GdS1.01O0.009C0.006 displays an ML-estimated melting point of 2563 K.
In$_{9}$Hg$_{8}$Sm$_{26}$ (P4/mbm) displays an ML-estimated melting point of 1144 K.